compound  symmetry  theory  longitudinal elastic wave velocity (vl) [km s⁻¹]
hexagonal LaNPd  P6_3/mmc  ML-r2SCAN  4.8
tetragonal CaRh4Sn6  I-42m  ML-r2SCAN  4.8
tetragonal Ag4Al4Sr  I4/m  ML-r2SCAN  4.5
triclinic C18H42F4O4  P-1  ML-r2SCAN+rVV10  4.0
rhombohedral Au9Fe2P2V3  R-3m  ML-r2SCAN  3.7
rhombohedral In3Sr14Zn8  R-3  ML-r2SCAN  3.2
Sc3Ni2In  P4/mmm  ML-r2SCAN  5.2
IrZr2Ga  P-1  ML-r2SCAN  4.7
monoclinic Ag9Cr5S16Sn2  P2/m  ML-r2SCAN+rVV10  4.3
monoclinic CaIr3Si  Cm  ML-r2SCAN  4.8
trigonal Ag2CoIr15Mg6  P31m  ML-r2SCAN  4.7
tetragonal CuMoV14  P4/mmm  ML-r2SCAN  5.7
cubic Mg6Ru5Sn  I-43d  ML-r2SCAN  5.4
trigonal CuGa2Ge2LiRh2Tl2  P3m1  ML-r2SCAN  3.4
orthorhombic Ba2Ca2Si5Zn3  Pmmm  ML-r2SCAN  5.2
tetragonal As2Ni4U  P4_2/mnm  ML-r2SCAN  4.8
tetragonal IrNSbSr2  P4/mmm  ML-r2SCAN+rVV10  4.1
tetragonal B2Co2Sr  I4/mmm  ML-r2SCAN  6.1
orthorhombic CuHfInZn2  Amm2  ML-r2SCAN  4.3
orthorhombic FeRh3Sc2  Cmcm  ML-r2SCAN  5.6
tetragonal Ga2MoPt  P4/nmm  ML-r2SCAN  4.7
CaC6  P63/mmc  ML-r2SCAN  10.1
monoclinic Ba3Cl2O4Si  P2_1/c  ML-r2SCAN  4.2
orthorhombic AuPd4Pt  Fmmm  ML-r2SCAN  4.2
Sc3Ga9O10  Cmmm  ML-r2SCAN+rVV10  5.7
rhombohedral NiO6PdSr3  R-3c  ML-r2SCAN+U  5.9
EuOs4B4  P42/n  ML-r2SCAN  5.4
hexagonal Ba5Ir4Ru6Zn15  P6/mmm  ML-r2SCAN  3.9
monoclinic Al2O14P4Sr  C2/c  ML-r2SCAN  7.3
Ca2Ru12P7  P-6  ML-r2SCAN  6.5
tetragonal MgSb4Sn2Zn  P-4m2  ML-r2SCAN+rVV10  3.8
monoclinic HfSe9SnZr3  C2/m  ML-r2SCAN+rVV10  3.2